# Estimates from a network trained on simulations for materials that may not exist (not simulated directly)

Calculations on K2NiZnF6 (Fm-3m) with ML-DFT (r2SCAN) yield a high-frequency dielectric constant ε∞ (r2SCAN) of 2.4.
Calculations on ScTaO₄ (I4₁md) with ML-DFT (r2SCAN) yield a high-frequency dielectric constant ε∞ (r2SCAN) of 4.8.
With ML-HSEsol, we obtain for CaMn₃Bi₄Sb₂Se₁₄ (Cm) a high-frequency dielectric constant of 12.
With ML-hybrid DFT (HSE06), we obtain for ZnRh2(SeO3)4 (P2/m) a high-frequency dielectric constant of 4.1.
Calculations on Fr2Pt3S4 (Fmmm) with ML-hybrid DFT (HSE06) yield a high-frequency dielectric constant of 5.5.
Calculations on GdMnAsPO₈ (C2/m) with ML-hybrid DFT (HSE06) yield a high-frequency dielectric constant of 3.6.
Calculations on LiHfTiGe2O8 (Cmc21) with ML-DFT (r2SCAN) yield a high-frequency dielectric constant ε∞ (r2SCAN) of 3.8.
With ML-hybrid DFT (HSE06), we obtain for Cs₄ZnAs₂ (P-3m1) a high-frequency dielectric constant of 4.8.
Calculations on Sc2AlAs3O12 (P-1) with ML-DFT (r2SCAN) yield a high-frequency dielectric constant ε∞ (r2SCAN) of 3.6.
Calculations on SrSiN₂ (C2/c) with ML-hybrid DFT (HSE06) yield a high-frequency dielectric constant of 4.3.
With ML-DFT (r2SCAN), we obtain for Tl₂Mg₃Te₄ (Ibam) a high-frequency dielectric constant ε∞ (r2SCAN) of 7.2.
Calculations on Cu₂ScCoO₄ (P-3m1) with ML-DFT (r2SCAN) yield a high-frequency dielectric constant of 7.7.
With ML-DFT (r2SCAN), we obtain for ZnTl4P4S (P1) a high-frequency dielectric constant ε∞ (r2SCAN) of 14.
With ML-r2SCAN+U and HSE06, we obtain for Zn₂ScCrO₅ (Ima2) a high-frequency dielectric constant of 4.1.
Calculations on Ca₆ZrO₈ (Fm-3m) with ML-hybrid DFT (HSE06) yield a high-frequency dielectric constant of 3.3.
With ML-DFT (r2SCAN), we obtain for La₂BiI₃O₃ (P4/nmm) a high-frequency dielectric constant of 5.6.
With ML-hybrid DFT (HSE06), we obtain for Mg₂Cd₂N₂O (P2₁2₁2₁) a high-frequency dielectric constant of 5.6.
With ML-DFT (r2SCAN), we obtain for BaLaScSnO6 (R3) a high-frequency dielectric constant of 4.4.
With ML-HSE06, on the structure from r2SCAN+rVV10, we obtain for Bi₂S₃ (R-3m) an ion-clamped dielectric constant from the HSE06 hybrid functional of 12.
Calculations on Ag₇Nb(SO₄)₆ (R-3) with ML-DFT (r2SCAN) yield a high-frequency dielectric constant of 3.5.
Calculations on MgHg₂Te₃ (Cc) with ML-DFT (r2SCAN) yield a high-frequency dielectric constant ε∞ (r2SCAN) of 9.
With ML-DFT (r2SCAN), we obtain for PbPt35S36 (Pmm2) a high-frequency dielectric constant of 14.
With ML-DFT (r2SCAN), we obtain for SrLu₂B₄O₁₀ (P-1) a high-frequency dielectric constant of 3.2.
Calculations on Ca₂S₂O₇·2H₂O (P-1) with ML-DFT (r2SCAN) yield a high-frequency dielectric constant of 2.5.